Crystal, Theory, Remark, Result
"AlxGa1−xSb (x = 0.125)/Al0.625Ga0.375As0.125Sb0.875 interface, pseudomorphic on InP(001)", ML-HSE06 + spin-orbit coupling, this method failed a lab check, CBO (Al0.625Ga0.375As0.125Sb0.875 relative to Al0.125Ga0.875Sb) 0.0 eV
GaAs/ZnSe0.9375Te0.0625 on In0.5Al0.5As(001), ML-HSE06 + spin-orbit coupling, this method failed a lab check, CBO (ZnSe0.9375Te0.0625 relative to GaAs) 0.3 eV
In0.5Ga0.5As/Al0.625Ga0.375As0.4375Sb0.5625 on In0.25Ga0.75As(001), ML-HSE06 + spin-orbit coupling, this method failed a lab check, CBO (Al0.625Ga0.375As0.4375Sb0.5625 relative to In0.5Ga0.5As) 0.8 eV
Al0.5Ga0.5N/In0.125Al0.375Ga0.5N on Al0.1875Ga0.8125N(10−10), ML-HSE06 + spin-orbit coupling, this method failed a lab check, CBO (In0.125Al0.375Ga0.5N relative to Al0.5Ga0.5N) -0.5 eV
In0.625Al0.1875Ga0.1875As/Zn0.3125Cd0.25Mg0.4375Se on MgSe(001), ML-HSE06 + spin-orbit coupling, this method failed a lab check, CBO (Zn0.3125Cd0.25Mg0.4375Se relative to In0.625Al0.1875Ga0.1875As) 0.4 eV
In0.1875Ga0.8125As0.3125Sb0.6875/AlSb on InP(001), ML-HSE06 + spin-orbit coupling, this method failed a lab check, CBO (AlSb relative to In0.1875Ga0.8125As0.3125Sb0.6875) 0.3 eV
Al0.5625Ga0.4375Sb/AlSb on In0.25Al0.75Sb(001), ML-HSE06 + spin-orbit coupling, this method failed a lab check, CBO (AlSb relative to Al0.5625Ga0.4375Sb) 0.1 eV
"In0.8125Al0.1875As0.625P0.375/In0.25Al0.75As0.25P0.75 interface, pseudomorphic on In0.2Ga0.8As(001)", ML-HSE06 + spin-orbit coupling, this method failed a lab check, CBO (In0.25Al0.75As0.25P0.75 relative to In0.8125Al0.1875As0.625P0.375) 0.2 eV
In0.3125Al0.6875P/In0.375Ga0.625P on ZnTe(001), ML-HSE06 + spin-orbit coupling, this method failed a lab check, CBO (In0.375Ga0.625P relative to In0.3125Al0.6875P) -0.1 eV
"In0.5Ga0.5As0.0625Sb0.9375/Zn0.4375Cd0.5625S0.6875Te0.3125 interface, pseudomorphic on In0.125Al0.875Sb(001)", ML-HSE06 + spin-orbit coupling, this method failed a lab check, CBO (Zn0.4375Cd0.5625S0.6875Te0.3125 relative to In0.5Ga0.5As0.0625Sb0.9375) -0.1 eV
"Si1−xGex (x = 0.75)/AlxGa1−xAs (x = 0.8125) interface, pseudomorphic on GaAs(001)", ML-HSE06 + spin-orbit coupling, this method failed a lab check, CBO (Al0.8125Ga0.1875As relative to Si0.25Ge0.75) 0.1 eV
"In0.625Ga0.375As0.6875P0.3125/In0.875Al0.125As0.8125P0.1875 interface, pseudomorphic on AlSb(001)", ML-HSE06 + spin-orbit coupling, this method failed a lab check, CBO (In0.875Al0.125As0.8125P0.1875 relative to In0.625Ga0.375As0.6875P0.3125) 0.1 eV
"Al0.3125Ga0.6875As0.5P0.5/AlxGa1−xAs (x = 0.9375) interface, pseudomorphic on GaAs(001)", ML-HSE06 + spin-orbit coupling, this method failed a lab check, CBO (Al0.9375Ga0.0625As relative to Al0.3125Ga0.6875As0.5P0.5) -0.1 eV
"Si1−xGex (x = 0.875)/Si1−xGex (x = 0.78125) interface, pseudomorphic on Si0.0625Ge0.9375(001)", ML-HSE06 + spin-orbit coupling, this method failed a lab check, CBO (Si0.21875Ge0.78125 relative to Si0.125Ge0.875) -0.1 eV
"Si1−xSnx (x = 0.125)/AlAs1−xPx (x = 0.5) interface, pseudomorphic on Ge(110)", ML-HSE06 + spin-orbit coupling, this method failed a lab check, CBO (AlAs0.5P0.5 relative to Si0.875Sn0.125) 0.2 eV
"ZnS1−xTex (x = 0.8125)/InP interface, pseudomorphic on Zn0.25Cd0.75Se(001)", ML-HSE06 + spin-orbit coupling, this method failed a lab check, CBO (InP relative to ZnS0.1875Te0.8125) -0.8 eV